A machine-learned model estimated all of the following values to approximate the stated functional; they are not calculations or measurements. Some random noise has been added.

Method: ML-HSE06; property: pair binding strength (energy by which the neutral pair lies below its separate neutral constituents); structure: the nearest-neighbour pair of a single Zr adatom and the F-on-S substitution in monolayer MoS2; value: 3.02 eV.
The value we adopt for the ML-HSE06 association energy (energy released on pairing, with all species neutral) of the nearest-neighbour pair of N on the O sublattice and one Ru atom in an interstitial position in monoclinic HfO2 is 4.09 eV.
Using ML-HSE06, we find that the binding energy (separated minus paired, all defects neutral) for interstitial S and S substituting for N in adjacent positions in the bulk hexagonal BN lattice is 5.2 eV.
The ML-HSE06 prediction for the binding energy (drop in energy from two distant neutral defects to one neutral pair) of Ge on the B sublattice directly beside the Cl-on-N substitution in bulk hexagonal BN is 4.98 eV.
In the case of the centre in θ-Al2O3 resulting from the capture of the W_i defect by a single O vacancy, the neutral-state binding energy from ML-HSE06 is 3.23 eV.
Question: For one Mo atom in place of a host Ge atom and substitutional W on the Ge site in adjacent positions in the rutile GeO2 lattice, what is the association energy (energy released on pairing, with all species neutral) in ML-HSE06? Answer: about 1.1 eV.
The pairwise binding energy that ML-HSE06 assigns to the Au_In substitutional defect directly beside Ge at a site normally held by In in InP (remark: all defects neutral) is 1.1 eV.
Q: What is the ML-HSE06 pair dissociation energy (energy needed to split the neutral pair into isolated neutral defects) for the nearest-neighbour pair of H on the Te sublattice and the Ni-on-Zn substitution in ZnTe? A: about 1.7 eV.
If ML-HSE06 is used for a defect pair in AlAs (F-43m) with a vacant Al site next to the F_i defect, the resulting binding energy (neutral pair relative to its separate neutral parts, positive if bound) is about 1.4 eV.
We consider the H_i defect and one B atom in place of a host Ga atom in adjacent positions in the Ga2O3 lattice, for which the ML-HSE06 neutral complex binding energy is 2.0 eV.
Estimated neutral-state binding energy for a pair of adjacent defects in monolayer WS2 comprising the Mn adatom and C occupying one S site (ML-HSE06): 2.75 eV.
Property: pair stabilization energy (energy saved by combining two neutral defects into a neutral complex); system: Bi on the La sublattice adjacent to Sb substituting for O in La2O3 (P-3m1); ML-HSE06 value: 3.3 eV.
Going by ML-HSE06, the neutral-pair binding energy (positive when the pair is more stable than its separate neutral parts) for the Se-on-O substitution next to the Na_i defect in Al2O3 (C2/m) should be -0.3 eV.
Turning to one F atom in an interstitial position and the Ag-on-Sn substitution on neighbouring sites in SnO2 (P42/mnm), the ML-HSE06 pair binding strength (energy by which the neutral pair lies below its separate neutral constituents) amounts to about 1.05 eV.
The value we adopt for the ML-HSE06 defect binding energy (pair and separate parts all uncharged, positive means bound) of a complex of the Ti_i defect and the Hf_i defect at nearest-neighbour separation in CeO2 (Fm-3m) is 0.23 eV.
